Predictions of a model fitted to DFT for known or invented materials

N2PbAs in I41/amd was studied in ML-r2SCAN meta-GGA, where its shear modulus equals 22.6 GPa.

Within ML-HSE06+SOC, the interface of In<sub>0.125</sub>Al<sub>0.4375</sub>Ga<sub>0.4375</sub>N with AlGaN (Al fraction 0.3125), strained to GaN (10−10) (remark: this method failed a lab check) is found to have a hole barrier from the first layer into the second of 0.01 eV.

Within ML-r2SCAN meta-GGA, glassy Ga<sub>23.2</sub>La<sub>14.5</sub>Ti<sub>3.7</sub>O<sub>47.4</sub>N<sub>11.1</sub> (remark: a learned potential made the glass) is found to have a formation energy of -2.48 eV/atom.

Within ML-r2SCAN+rVV10, glassy C-B-H-W (31 at.% B, 13 at.% H and 11 at.% W, balance C, 2.471 g/cc) (remark: a learned potential made the glass) is found to have a Young's modulus of 314 GPa.

Within ML-r2SCAN meta-GGA, tetragonal GdPd<sub>2</sub>Ga<sub>3</sub>(0 0 1) in I4mm is found to have a surface energy of 1.28 J/m².

Within ML-r2SCAN meta-GGA, Al<sub>2</sub>O<sub>3</sub> with a crystalline FeAlN<sub>2</sub> metal gate, with 4.5 O/nm² at the interface (remark: a learned potential made the glass) is found to have a unrelaxed work of separation of 3.28 J/m².

orthorhombic YCrAu(0 4 1) in Cmcm was studied in ML-r2SCAN meta-GGA, where its adsorption energy of H by r2SCAN equals -0.77 eV.

Within ML-r2SCAN meta-GGA, Ta5Cr2C5 in I-42m is found to have a plasma frequency of 2.43 eV.